| Compound | Functional | Remark | E_v(CaZr₀.₇₅Ti₀.₂₅O₃) - E_v(BaZr₀.₅Sn₀.₅O₃) [eV] |
|---|---|---|---|
| CaZrₓTi₁₋ₓO₃ (x = 0.75)/BaZrₓSn₁₋ₓO₃ (x = 0.5) heterostructure grown on La₀.₅Y₀.₅Ga₀.₅Sc₀.₅O₃(001) | an ML model of a dielectric-dependent hybrid + spin-orbit coupling | this method failed a lab check | 0.31 |